{"compound": "CaMg4P8Se24Zn3", "space_group": "R3", "method": "ML-r2SCAN+rVV10 and r2SCAN", "maximum shear piezoelectric coefficient d [pC/N]": 4}
{"compound": "ordered Sr0.5Ca0.5TiN2", "space_group": "P4mm", "method": "ML-r2SCAN", "maximum shear piezoelectric coefficient d [pC/N]": 18}
{"compound": "Al4RaSe7", "space_group": "Pc", "method": "ML-r2SCAN+rVV10 and r2SCAN", "maximum shear piezoelectric coefficient d [pC/N]": 16}
{"compound": "Ge2MgNa4S6", "space_group": "C2", "method": "ML-r2SCAN", "maximum shear piezoelectric coefficient d [pC/N]": 4}
{"compound": "Mn15Be5Se12S8", "space_group": "P-43m", "method": "ML-r2SCAN", "maximum shear piezoelectric coefficient d [pC/N]": 4}
{"compound": "MnNi3O7", "space_group": "Pm", "method": "ML-r2SCAN+U and HSE06", "maximum shear piezoelectric coefficient d [pC/N]": 4}
{"compound": "CCs4I3N", "space_group": "Cm", "method": "ML-r2SCAN", "maximum shear piezoelectric coefficient d [pC/N]": 18}
{"compound": "Mg4MnTe4S", "space_group": "I-4", "method": "ML-r2SCAN+rVV10 and HSE06", "maximum shear piezoelectric coefficient d [pC/N]": 8}
{"compound": "GdMg2O6Ta", "space_group": "R3", "method": "ML-r2SCAN", "maximum shear piezoelectric coefficient d [pC/N]": 10}
{"compound": "BeCd2F6", "space_group": "R3", "method": "ML-r2SCAN+U and HSE06", "maximum shear piezoelectric coefficient d [pC/N]": 19}
{"compound": "BeGeN2", "space_group": "I-42d", "method": "ML-r2SCAN", "maximum shear piezoelectric coefficient d [pC/N]": 0.5}
{"compound": "LiYMgInN3", "space_group": "F-43m", "method": "ML-r2SCAN", "maximum shear piezoelectric coefficient d [pC/N]": 7}
{"compound": "chalcopyrite BeP2Sn", "method": "ML-r2SCAN", "maximum shear piezoelectric coefficient d [pC/N]": 0.7}
{"compound": "As2CaMgSr", "space_group": "Cmc21", "method": "ML-r2SCAN+rVV10 and r2SCAN", "maximum shear piezoelectric coefficient d [pC/N]": 30}
{"compound": "AuCr3Ga2Se8", "space_group": "R3m", "method": "ML-r2SCAN and PBEsol+U", "maximum shear piezoelectric coefficient d [pC/N]": 4}
{"compound": "Cl2F18Gd2Pd7", "space_group": "P-6", "method": "ML-r2SCAN and HSE06", "maximum shear piezoelectric coefficient d [pC/N]": 4}
{"compound": "MgO5SnSr2", "space_group": "Cmc21", "method": "ML-r2SCAN", "maximum shear piezoelectric coefficient d [pC/N]": 24}
{"compound": "Ga2STe2", "space_group": "Imm2", "method": "ML-r2SCAN+rVV10 and r2SCAN", "maximum shear piezoelectric coefficient d [pC/N]": 13}
{"compound": "GaLiMg2S4", "space_group": "I-42m", "method": "ML-r2SCAN+rVV10 and r2SCAN", "maximum shear piezoelectric coefficient d [pC/N]": 10}
{"compound": "BBa2F2H4NO3", "space_group": "R3", "method": "ML-r2SCAN+rVV10 and r2SCAN", "maximum shear piezoelectric coefficient d [pC/N]": 16}
{"compound": "Ga3AlSb4", "space_group": "I-42m", "method": "ML-r2SCAN", "maximum shear piezoelectric coefficient d [pC/N]": 4}
{"compound": "HfN2Zn", "space_group": "Ama2", "method": "ML-r2SCAN", "maximum shear piezoelectric coefficient d [pC/N]": 15}
{"compound": "Be2F2H4NO3Y", "space_group": "R3", "method": "ML-r2SCAN+rVV10 and r2SCAN", "maximum shear piezoelectric coefficient d [pC/N]": 11}
{"compound": "Fe7MnO21Si5Sn", "space_group": "P-6c2", "method": "ML-r2SCAN+U and HSE06", "maximum shear piezoelectric coefficient d [pC/N]": 2.3}